| Crystal | Space group | Functional | Remark | Highest phonon wavenumber at q = 0 (without LO–TO splitting) [cm^-1] |
|---|---|---|---|---|
| CaCr3O4 | Pm-3n | ML-r²SCANh | without LO-TO splitting | 623 |
| LiMg2CoMn2O8 | P43212 | ML-r²SCAN+U | without LO-TO splitting | 718 |
| MgAu2In | Fm-3m | ML-r2SCAN | without LO-TO splitting | 185 |
| LiMn16O32 | Pm | ML-r²SCAN+U | without LO-TO splitting | 765 |